Values estimated by a neural network for known or invented materials

## FrKHfO3 (Cmcm), O antisite on the Hf site
an ML model of the study of a defect (r²SCAN, against HSE06's band edges) results
remark: further charges may be stable
defect formation energy for a midgap Fermi level, minimized over the allowed atomic chemical potentials: 3.94 eV

## lanthanum orthoantimonate (I41/amd), Ni substitutional on Sb
an ML model of the study of a defect (r²SCAN, against HSE06's band edges, with one trapped carrier's self-interaction removed) results
remark: further charges may be stable
defect formation energy for a midgap Fermi level, minimized over the allowed atomic chemical potentials: 3.01 eV

## Ba3Zr2O7 (I4/mmm), interstitial H, in the growth that favours it most
ML-r²SCAN with HSE06 band edges results
remark: further charges may be stable
formation energy (EF = Eg/2): 0.64 eV

## Cu2BeSnS4 (I-42m), Li in an interstitial position, in the growth limit that most favours this defect
ML-r²SCAN with HSE06 band edges results
remark: further charges may be stable
formation energy (EF = Eg/2): 1.10 eV

## Cd4Te3Se (P-43m), In substitutional on Cd, in the growth limit that most favours this defect
ML-r²SCAN+rVV10 with HSE06 band edges results
remark: further charges may be stable
formation energy (EF = Eg/2): -0.18 eV

## AgCdAlTe3 (Cm), Mg substitutional on Al, in the growth limit that most favours this defect
ML-r²SCAN+rVV10 with HSE06 band edges results
remark: further charges may be stable
formation energy (EF = Eg/2): -0.08 eV

## BaMgF4 (Cmc21), La on Ba's site, in the growth that favours it most
ML-r²SCAN with HSE06 band edges results
remark: further charges may be stable
formation energy (EF = Eg/2): -2.27 eV

## CsAgUTe3 (Cmcm), Cs antisite on the Ag site, in the growth limit that most favours this defect
ML-r²SCAN+rVV10 with HSE06 band edges results
remark: further charges may be stable
formation energy (EF = Eg/2): 2.60 eV

## Ba2ZnO3 (C2/c), F substitutional on O, in the growth limit that most favours this defect
ML-r²SCAN with HSE06 band edges results
remark: further charges may be stable
formation energy (EF = Eg/2): 0.44 eV

## YScO2Se (P21/m), P substitutional on Se, in the growth limit that most favours this defect
ML-r²SCAN with HSE06 band edges results
remark: further charges may be stable
formation energy (EF = Eg/2): 1.17 eV

## barium metaniobate (C2221), Li in an interstitial position
an ML model of the study of a defect (r²SCAN, against HSE06's band edges) results
remark: further charges may be stable
defect formation energy for a midgap Fermi level, minimized over the allowed atomic chemical potentials: -1.24 eV

## Ag2ZnGeS4 (Pc), vacancy on the Ag sublattice, in the growth limit that most favours this defect
ML-r²SCAN with HSE06 band edges results
remark: further charges may be stable
formation energy (EF = Eg/2): 0.19 eV

## cesium hexafluoroantimonate (R-3), S substitutional on Sb, in the growth limit that most favours this defect
ML-r²SCAN with HSE06 band edges results
remark: further charges may be stable
formation energy (EF = Eg/2): 0.93 eV

## Hg2ZnS3 (Cmc21), Cl substitutional on S, in the growth limit that most favours this defect
ML-r²SCAN with HSE06 band edges results
remark: further charges may be stable
formation energy (EF = Eg/2): -0.07 eV

## gallium(III) sulfide (Cc), N substitutional on S, in the growth limit that most favours this defect
ML-r²SCAN with HSE06 band edges results
remark: further charges may be stable
formation energy (EF = Eg/2): 1.47 eV

## CuZnInS3 (Cm), In on Zn's site, in the growth that favours it most
ML-r²SCAN with HSE06 band edges results
remark: further charges may be stable
formation energy (EF = Eg/2): 0.12 eV